| crystal | space group | method | remark | top optical phonon [cm-1] |
|---|---|---|---|---|
| Ba2MgC6O6N6 | R3 | ML-r2SCAN meta-GGA | without LO-TO splitting | 1581 |
| CaNbVO6 | P-31c | ML-r2SCAN meta-GGA | without LO-TO splitting | 764 |
| ScCdAs | P4/nmm | ML-r2SCAN meta-GGA | without LO-TO splitting | 255 |
| CaY2MgV5O14 | Fd-3m, cubic | ML-r2SCANh | without LO-TO splitting | 779 |